Crystal & Space group & System & Method & Result \\
\hline
Ba6Si4C7 & P21 & - & ML-r2SCAN + SOC & spin-splitting parameter α of the conduction band 0.0716 eV Å \\
TaRuB & #51 & neutral vacancy on the B sublattice, B-rich conditions & ML-r²SCAN & change in net magnetisation 0.01 μ_B \\